Surrogate-model predictions

Task: estimate the ML-predicted HSE06 hybrid DFT result for Cl on N's site next to Si on Al's site in wurtzite AlN (space group P63mc).
Answer: association energy for Cl(N)^{0} + Si(Al)^{1-} ⇌ (Cl(N)-Si(Al))^{1-} (positive = bound) 1.58 eV

Q: What does ML-predicted HSE06 hybrid DFT give for migration of the Sc interstitial in cubic gallium antimonide (GaSb) (space group F-43m) (zinc-blende, 3+ charge state)?
A: The migration barrier is 1.22 eV.

Q: What does ML-estimated HSE06 hybrid DFT give for Ca on Al's site next to interstitial vanadium (V, which isn't a vacancy) in theta-Al2O3 (space group C2/m) (remark: shallow levels aren't counted)?
A: The (1+/0) defect level above the top of the valence band is 4.02 eV.

Q: What does ML-predicted HSE06 hybrid DFT give for the Lu-Pd pair (Lu(Si)–Pd(Si)) in diamond cubic silicon (space group Fd-3m)?
A: The association energy for Lu(Si)^{0} + Pd(Si)^{1+} ⇌ (Lu(Si)-Pd(Si))^{1+} (positive = bound) is 1.41 eV.

Q: What does estimated HSE06 hybrid DFT give for Te on O's site next to a vacancy of Si in alpha-quartz SiO2 (space group P3221) (remark: shallow levels aren't counted)?
A: The (1−/2−) defect level above the top of the valence band is 5.66 eV.

Q: What does ML-predicted HSE06 hybrid DFT give for the B-Be pair (B(Si)–Be(Si)) in zinc-blende silicon carbide (remark: shallow levels aren't counted)?
A: The (0/1−) defect level above the top of the valence band is 0.49 eV.

Task: estimate the ML-predicted HSE06 hybrid DFT result for Ge on Ga's site next to interstitial Fe in wurtzite GaN (space group P63mc).
Answer: association energy for Ge(Ga)^{1+} + Fe(i)^{0} ⇌ (Ge(Ga)-Fe(i))^{1+} (positive = bound) 0.02 eV

Task: estimate the surrogate HSE06 hybrid DFT result for Cl on O's site next to Na on Be's site in wurtzite BeO (space group P63mc).
Answer: association energy for Cl(O)^{1+} + Na(Be)^{1+} ⇌ (Cl(O)-Na(Be))^{2+} (positive = bound) 1.39 eV

Q: What does ML-predicted HSE06 hybrid DFT give for P on B's site next to Sc on B's site in h-BN (space group P63/mmc)?
A: The association energy for P(B)^{1-} + Sc(B)^{0} ⇌ (P(B)-Sc(B))^{1-} (positive = bound) is 1.26 eV.

Task: estimate the ML-HSE06 hybrid DFT result for Hf on Ge's site next to Nb on Ge's site in α-quartz GeO2 (space group P3121).
Answer: association energy for EF at midgap (positive = bound) 0.2 eV

Task: estimate the surrogate HSE06 hybrid DFT result for B on In's site next to Mg on In's site in bixbyite In2O3 (space group Ia-3).
Answer: association energy for B(In)^{1+} + Mg(In)^{1+} ⇌ (B(In)-Mg(In))^{2+} (positive = bound) 0.52 eV

Task: estimate the ML-estimated r2SCAN meta-GGA result for migration of the Pd interstitial in cubic YAG (Y3Al5O12) (space group Ia-3d) (garnet, neutral charge state).
Answer: migration barrier 0.49 eV

Task: estimate the ML-estimated HSE06 hybrid DFT result for the Si-Zr pair (Si(O)–Zr(Ti)) in rutile (titanium dioxide).
Answer: association energy for Si(O)^{1-} + Zr(Ti)^{0} ⇌ (Si(O)-Zr(Ti))^{1-} (positive = bound) -0.17 eV

Task: estimate the ML-HSE06 hybrid DFT result for the Ca-Zn pair (Ca(Ga)–Zn(Ga)) in zinc-blende gallium arsenide.
Answer: association energy for Ca(Ga)^{1-} + Zn(Ga)^{1-} + h⁺ ⇌ (Ca(Ga)-Zn(Ga))^{1-} (positive = bound) 0 eV

Task: estimate the ML-predicted r2SCAN meta-GGA result for Va(Mg)-mediated La(Mg) diffusion in cubic magnesium oxide (MgO) (space group Fm-3m) (rock-salt, 1- charge state).
Answer: migration barrier 3.11 eV

Q: What does ML-predicted HSE06 hybrid DFT give for Ag on Zn's site next to O on S's site in zinc-blende ZnS (space group F-43m)?
A: The association energy for Ag(Zn)^{0} + O(S)^{1+} ⇌ (Ag(Zn)-O(S))^{1+} (positive = bound) is 0.65 eV.

Task: estimate the estimated HSE06 hybrid DFT result for the Ba-Sn pair (Ba(Ga)–Sn(Ga)) in monoclinic gallium(III) oxide (remark: shallow levels aren't counted).
Answer: (1+/0) defect level above the top of the valence band 0.96 eV

Q: What does ML-predicted r2SCAN meta-GGA give for Va(N)-mediated Cl(N) diffusion in orthorhombic disilicon dinitride oxide (Si2N2O) (space group Cmc2_1) (orthorhombic, 1- charge state)?
A: The migration barrier is 4.5 eV.

Q: What does ML-HSE06 hybrid DFT give for the C-C pair (C(Ga)–C(i)) in zinc-blende gallium phosphide (space group F-43m)?
A: The association energy for C(Ga)^{0} + C(i)^{1-} ⇌ (C(Ga)-C(i))^{1-} (positive = bound) is 3.06 eV.

Q: What does ML-estimated HSE06 hybrid DFT give for the Be-Be pair (Be(i)–Be(i)) in monoclinic zirconium dioxide (space group P2_1/c)?
A: The association energy for neutral pair from neutral constituents (positive = bound) is 0.83 eV.

Task: estimate the estimated HSE06 hybrid DFT result for the S-N pair (S(O)–N(i)) in C-type yttria.
Answer: association energy for S(O)^{2+} + N(i)^{2+} ⇌ (S(O)-N(i))^{4+} (positive = bound) -0.15 eV

Task: estimate the estimated HSE06 hybrid DFT result for the B-C pair (B(Ge)–C(i)) in diamond-cubic germanium (remark: shallow levels aren't counted).
Answer: (0/1−) defect level above the top of the valence band 0.52 eV

Q: What does ML-HSE06 hybrid DFT give for the Ag-O pair (Ag(C)–O(i)) in cubic carbon (C) (space group Fd-3m) (remark: shallow levels aren't counted)?
A: The (1+/0) defect level above the top of the valence band is 1.05 eV.

Q: What does ML-predicted HSE06 hybrid DFT give for the In-Li pair (In(Zn)–Li(i)) in B4 zinc oxide?
A: The association energy for In(Zn)^{1+} + Li(i)^{1+} ⇌ (In(Zn)-Li(i))^{2+} (positive = bound) is -0.49 eV.

Q: What does ML-predicted r2SCAN meta-GGA give for Va(Ti)-mediated Hf(Ti) diffusion in hexagonal titanium (Ti) (space group P6_3/mmc) (hcp)?
A: The migration barrier is 0.68 eV.

Q: What does surrogate HSE06 hybrid DFT give for the vacancy-Fe pair (Va(O)–Fe(i)) in hexagonal lanthana (space group P-3m1) (remark: shallow levels aren't counted)?
A: The (2+/1+) defect level above the top of the valence band is 3.91 eV.

Task: estimate the ML-estimated HSE06 hybrid DFT result for a complex of interstitial Mn and interstitial vanadium in ferroelectric orthorhombic hafnia.
Answer: association energy for Mn(i)^{0} + vanadium(i)^{1+} ⇌ (Mn(i)-vanadium(i))^{1+} (positive = bound) 0.6 eV

Task: estimate the ML-estimated HSE06 hybrid DFT result for the Cu-Fe pair (Cu(i)–Fe(i)) in rhombohedral LAO (space group R-3c).
Answer: association energy for neutral pair from neutral constituents (positive = bound) 0.6 eV

Task: estimate the ML-estimated HSE06 hybrid DFT result for the Be-La pair (Be(Hf)–La(Hf)) in hafnon (hafnium silicate).
Answer: association energy for Be(Hf)^{0} + La(Hf)^{1-} ⇌ (Be(Hf)-La(Hf))^{1-} (positive = bound) 1.12 eV

Task: estimate the ML-HSE06 hybrid DFT result for the H-Si pair (H(i)–Si(i)) in zinc-blende Si0.5Ge0.5 (an ordered alloy).
Answer: association energy for H(i)^{1-} + Si(i)^{2+} ⇌ (H(i)-Si(i))^{1+} (positive = bound) 2.06 eV

Task: estimate the surrogate HSE06 hybrid DFT result for the Mg-Zn pair (Mg(Ti)–Zn(Sr)) in tetragonal STO (remark: shallow levels aren't counted).
Answer: (1+/0) defect level above the top of the valence band 0.46 eV